Machine-learning estimates, not calculations

zinc-blende SiC, N in place of one C atom next to a Cr atom at an interstitial site | estimated HSE06 (remark: shallow levels aren't counted) | +2/+1 level below the conduction band minimum 0.92 eV
HfZrO4 (Pc), 1NN complex of an interstitial H atom with substitutional Ag on the Hf site, an ordered alloy | ML-predicted HSE06 (remark: shallow levels aren't counted) | -1/-2 transition level relative to the CBM (downward) 4.03 eV
HfO2 (Pca21), Lu_Hf-S_O pair | ML-HSE06 (remark: shallow levels aren't counted) | ε(-2/-3) measured down from the conduction band edge 0.1 eV
bulk hexagonal BN, Y on the B sublattice directly beside S at a site normally held by N | ML-predicted HSE06 (remark: shallow levels aren't counted) | charge transition level (+2/+1) below the conduction band minimum 5.29 eV